Estimates, from a fitted model

Columns: ML-estimated bandgap [eV]; ML-estimated formation enthalpy [eV per atom]
GaN0.96As0.04 | 2.85 -0.69
TaCuNO2 | 1.68 -1.64
CsInSi2S6 | 3.19 -1.02
Ba2KAg3S5 [C2/m] | 1.48 -1.17
Li0.32Zn0.68Ge1.2Ga0.8N3 | 3.20 -0.49
Sr6Ga3Sb4RhO22 | 2.98 -2.41
Na2BaTe4Si | 1.97 -1.03
NaV0.05Sb0.95S2 | 1.58 -0.74
K2Ni2In12O21 | 2.91 -1.86
CdMgSnSe4 | 1.91 -0.78
Li4.38Cr0.62TeO6 | 2.71 -2.06
NaPPbS4 | 2.60 -0.68
RbHgAsSe3 | 1.83 -0.54
H6C3S0.4N0.6O | 5.22 -0.28
Br0.99Cl0.01 | 2.07 -0.07
Pb2.12Sn0.88O4 | 2.58 -1.43
Zn0.55As0.45S0.64Ga0.36 | 2.12 -0.73
BaZrSe3 | 1.08 -1.89
As0.4P0.6F5 | 8.08 -2.52
Ni0.4Mg0.6O | 3.91 -2.36
Pr0.02Sr0.98ZnO3 | 3.29 -1.98
Li2GeTe0.6W0.4O6 | 4.00 -1.98
Zr0.05TeSn0.95 | 0.24 -0.34
Sn0.7Ge0.3Se | 0.92 -0.42
K6CaAg6Sn3S13 | 2.39 -0.88
Rb2CdGeSe4 | 2.43 -0.94
Ga2Mo3O12 | 3.86 -2.01
Ga1.12Cu0.88Se2.8 | 1.31 -0.56
PrNbO4 | 4.52 -3.39
LaC0.05Te0.95F | 1.62 -2.95
K5La3Y2Pb3S16 | 2.06 -1.60
K3NaFeBr6 | 2.94 -1.63